All values below are estimates from a machine-learned model of what the named method would give, not calculations or measurements. Some random noise has been added.

Entry for the interface between Pd(001) and PbF2(111) containing F at a dose of 1.1e15 cm^-2 (remark: this method failed a lab check: a work of adhesion's change between two substrates): ML-estimated r2SCAN+rVV10 work of separation after relaxation = about 1.0 J/m^2.
For the TiN(001)-on-NiGe(210) interface carrying 1.4e15 O atoms per square centimetre (remark: this method has passed no lab check, and failed one on pairs that react), ML-estimated r2SCAN+rVV10 gives the relaxed work of separation as 1.61 J/m^2.
In the case of the Pt(111)/LiCl(110) junction incorporating Al at an areal density of 12.3 nm^-2 (remark: this method failed a lab check: a work of adhesion's change between two substrates), the film-substrate work of separation (including relaxation, with the impurity remaining on the surface where it is more stable) from ML-estimated r2SCAN+rVV10 is about 0.7 J/m^2.
For the relaxed work of adhesion for the Cu(111)-on-SrF2(110) interface carrying a sheet density of 3.2e14 Cr atoms per cm² (remark: this method failed a lab check: a work of adhesion's change between two substrates), the ML-estimated r2SCAN+rVV10 value is 1.3 J/m^2.
